ML-r²SCAN with HSE06 band edges predicts that Nb on Al's site in AgNi2AlO4 (space group I-42m) (remark: further charges may be stable) has a transition level above valence band (+1/0) of 2.05 eV. ML-r²SCAN+rVV10 with HSE06 band edges predicts that the Pd(111)/1L-GaTe contact (remark: this method failed a lab check) has an electron barrier of 0.97 eV. ML-HSE06 + SOC gives the AlGaAs (Al content 43.75%)–AlGaAs (Al content 68.75%) heterointerface, pseudomorphic on Si$_{0.5}$Ge$_{0.5}$(001) (remark: this method failed a lab check) a hole barrier from the first layer into the second of 0.15 eV. ML-PBEsol + SOC gives HfIn$_{2}$ (space group Cmmm) a phonon-limited resistivity at 300 K of 22.1 μΩ cm.